1. Cu(111) on TiC(001) (rock salt structure): ML-r2SCAN+rVV10 (remark: this method failed a lab check) work of separation (WoS) 2.54 J m⁻²
2. film of Re(0001) on Sr<sub>2</sub>TiO<sub>4</sub>(001) (K2NiF4 type): ML-r2SCAN+rVV10 (remark: this method failed a lab check) work of separation (WoS) 1.11 J m⁻²
3. Pd(001) on Ti-ended Ti3AlC2(0001) (312 MAX structure): ML-r2SCAN+rVV10 (remark: this method failed a lab check) work of separation (WoS) 5.76 J m⁻²
4. film of Ga(010) on Ti-terminated TiB<sub>2</sub>(0001) (aluminium diboride type): ML-r2SCAN+rVV10 (remark: this method failed a lab check) work of separation (WoS) 3.80 J m⁻²
5. film of TiAl(101) on Y<sub>2</sub>Si<sub>2</sub>O<sub>7</sub>(111) (thortveitite type): ML-r2SCAN+rVV10 (remark: this method failed a lab check) work of separation (WoS) 1.35 J m⁻²
6. film of Mg(0001) on ZrO2-terminated BaZrO<sub>3</sub>(001) (cubic perovskite type): ML-r2SCAN+rVV10 (remark: this method failed a lab check) work of separation (WoS) 0.81 J m⁻²
7. Sb(0001) on TiC(110) (rock salt structure): ML-r2SCAN+rVV10 (remark: this method failed a lab check) work of separation (WoS) 1.95 J m⁻²
8. film of Pt<sub>3</sub>Sn(111) on ThO<sub>2</sub>(110) (fluorite type): ML-r2SCAN+rVV10 (remark: this method failed a lab check) work of separation (WoS) 1.13 J m⁻²
9. film of Ni(111) on SrO-terminated SrTiO<sub>3</sub>(001) (cubic perovskite type): ML-r2SCAN+rVV10 (remark: this method failed a lab check) work of separation (WoS) 1.04 J m⁻²
10. film of Ru(0001) on Ta<sub>2</sub>Si(112) (CuAl2 type): ML-r2SCAN+rVV10 (remark: this method failed a lab check) work of separation (WoS) 5.06 J m⁻²
11. film of Cu(001) on ZrO<sub>2</sub>(001) (baddeleyite structure): ML-r2SCAN+rVV10 (remark: this method failed a lab check) work of separation (WoS) 1.20 J m⁻²
12. film of Ag(111) on B-terminated ScB<sub>2</sub>(11−21) (aluminium diboride type): ML-r2SCAN+rVV10 (remark: this method failed a lab check) work of separation (WoS) 2.49 J m⁻²
13. film of Pt(001) on Ta<sub>3</sub>N<sub>5</sub>(011) (pseudobrookite type): ML-r2SCAN+rVV10 (remark: this method failed a lab check) work of separation (WoS) 2.09 J m⁻²
14. Au(001) on Mo-ended Mo3Si(110) (A15 structure): ML-r2SCAN+rVV10 (remark: this method failed a lab check) work of separation (WoS) 3.55 J m⁻²
15. film of Bi(0001) on VB(101) (CrB type): ML-r2SCAN+rVV10 (remark: this method failed a lab check) work of separation (WoS) 1.39 J m⁻²
16. film of Ag(001) on LiGaO<sub>2</sub>(010) (β-NaFeO2 type): ML-r2SCAN+rVV10 (remark: this method failed a lab check) work of separation (WoS) 0.93 J m⁻²